Rough figures, taken from calculations and perturbed at random

crystal  space group  system  theory  remark  result
monoclinic HfO2  P21/c  complex of Li at an interstitial site and an empty Hf lattice site at nearest-neighbour separation  approximate HSE06  the host may rearrange around v_Hf–Li_i(+1); the host may rearrange around v_Hf(0)  binding energy associated with v_Hf(0) + Li_i(+1) → v_Hf–Li_i(+1) 1.31 eV
bulk 2H-MoS2  -  interstitial N carrying total charge 0, unpaired electrons: 1  approximate HSE06  -  migration barrier (within the (0 0 1) plane) 1.81 eV
BN  P63/mmc  migration of interstitial sulfur, hexagonal, charge 0  approximate r2SCAN  -  migration barrier (within the (0 0 1) plane) 0.67 eV
bixbyite In2O3  -  complex of molybdenum in place of one indium atom and tin substituting for indium  approximate HSE06  -  binding energy (positive if they attract) (Mo_In(+1) + Sn_In(+1) → Mo_In–Sn_In(+2)) -0.29 eV
wurtzite ZnO  -  F occupying one O site with the Zn vacancy as its nearest neighbour  approximate HSE06  -  association energy for F_O(+1) + v_Zn(0) → F_O–v_Zn(+1) 1.27 eV
HfZrO4  Pc  complex of tantalum replacing a hafnium atom and a missing zirconium atom, an ordered alloy  approximate HSE06  some electrons of Ta_Hf–v_Zr(-7) may be the host's own; Ta_Hf–v_Zr(-7) may not be converged; Ta_Hf–v_Zr can rearrange into a lower defect; some electrons of Ta_Hf(-4) may be the host's own; v_Zr can rearrange into a lower defect  binding energy (positive if they attract) (Fermi level at the conduction band's bottom) -1.07 eV
zircon, ZrSiO4  -  vacant O site and La on the Zr sublattice side by side  approximate HSE06  -  ε(+1/-1) − E_V 3.95 eV
bixbyite Y2O3  -  Zr_i, q = +2  approximate r2SCAN  If the spin changes on the way, to 2 unpaired electrons, the barrier in r2SCAN could be as low as 2.01 eV; If the spin changes on the way, to 2 unpaired electrons, the barrier in HSE06 could be as low as 1.94 eV  migration barrier (in all three dimensions) 1.85 eV
4H-SiC  P63mc  nearest-neighbor pair of Cl in place of one C atom and Be substituting for Si  approximate HSE06  -  neutral-state association energy 6.77 eV
α-Al2O3  -  one Si atom in place of a host Al atom with an extra O atom between lattice sites as its nearest neighbour  approximate HSE06  -  +1/-1 thermodynamic level below the CBM 4.47 eV
diamond cubic Si  Fd-3m  P occupying one Si site paired with Al substituting for Si at nearest-neighbour distance  approximate HSE06  -  binding energy (positive if they attract) (Fermi level at the conduction band's bottom) 0.51 eV
WSe2  -  Mn_int carrying total charge +2, bulk 2H, unpaired electrons: 5  approximate r2SCAN  -  energy barrier for diffusion (excluding formation) (within the (0 0 1) plane) 1.18 eV